Values estimated by a neural network for materials that may not exist (not simulated directly):

[ML-r2SCAN on a learned potential's paths] CaAcS(BS3) (space group Pnma, no. 62), Ca interstitial migration, ion charge: 2, path: the easiest: migration barrier = 0.55 eV
[ML-RPBE] LaRuZn2 (space group Cmcm), (001) surface: adsorption energy of CO by RPBE = -1.55 eV
[ML-hybrid DFT (HSE06)] SrLa2TiN4 (space group Cmcm, no. 63): predicted band gap = 2.01 eV
[ML-DFT (r2SCAN)] Fe3IrIn4 (space group P4/mmm, no. 123): bulk modulus = 121 GPa
[ML-DD-RSH-CAM] GeSiS3 (space group P2_1/c, no. 14), N(Ge) defect (remark: further charges may be stable): transition level above valence band (0/-1) = 1.32 eV
[ML-r2SCAN+rVV10] RbH2ICl8 (space group P-1, no. 2): predicted band gap = 2.36 eV
[ML-DFT (r2SCAN)] TiZn2Au (space group P4/mmm), (201) surface: work function = 4.21 eV
[ML-r2SCAN with HSE06's shift] Si19.2Al9.1Ge6.6O65.2 glass (remark: a learned potential made the glass; this method failed a lab check): predicted Tauc gap = 5.55 eV
[ML-r2SCAN+rVV10] La2PtTe (space group P6_3/mmc, no. 194): predicted band gap = 0.00 eV
[ML-DFT (r2SCAN)] (001) GaAl3 surface (space group Pmmm, no. 47): work function = 4.27 eV
[an ML model of the study of a defect (r2SCAN, against HSE06's band edges)] Dy6OsO12 (space group R-3, no. 148), O(i) defect (remark: further charges may be stable): defect's formation energy in mid-gap, under the growth that favours it = 1.73 eV
[ML-DFT (r2SCAN)] TiMo7S16 (space group Cm, no. 8): bulk modulus = 44.1 GPa
[ML-DFT (r2SCAN)] Sc3Mn3Pt2Cl (space group Ama2, no. 40), V(Sc)^0 defect, Sc-rich chemical potentials: formation energy = 2.62 eV
[ML-DFT (r2SCAN)] BaTa2Nb2O11 (space group P2_1, no. 4), at 300 kelvin: isotopically pure lattice thermal conductivity = 1.81 W/(m K)
[ML-hybrid DFT (HSE06)] SbSc6S4 (space group Cmcm, no. 63): predicted band gap = 0.00 eV
[ML-DFT (r2SCAN)] Li2ScInSi4O12 (space group C2, no. 5): predicted band gap = 5.22 eV
[ML-r2SCAN+rVV10 with HSE06 band edges] barium sulfate (100) covered by lead(111): electron barrier = 3.05 eV
[ML-hybrid DFT (HSE06)] lead tin tetrafluoride (space group Cc, no. 9): predicted band gap = 4.52 eV
[ML-r2SCAN+rVV10] bismuth ruthenate (111) on top of tin dioxide (100) (remark: this method failed a lab check): work of separation = 1.32 J/m²
[ML-hybrid DFT (HSE06)] Sr3Ti2O7 (space group I4/mmm, no. 139): predicted band gap = 3.42 eV
[ML-DFT (r2SCAN)] non-crystalline ZrO1.217N0.522 (remark: a learned potential made the glass): static dielectric constant = 28.0
[ML-r2SCAN+rVV10 with HSE06 band edges] magnesium orthogermanate (110) deposited on trigonal silica(10-11), fit 2: valence offset (film less substrate) = 0.81 eV
[ML-r2SCAN+rVV10] lithium triborate (100) on top of strontium titanate (100) (remark: this method failed a lab check): work of separation = 1.21 J/m²
[ML-DFT (r2SCAN)] HfTaN3 (space group R3c, no. 161): bulk modulus = 243 GPa